Machine-learning estimates for known or invented materials:

We ran ML-r2SCAN meta-GGA on Lu4VC4 [C2/m] and found that its predicted Eg is 0.00 eV.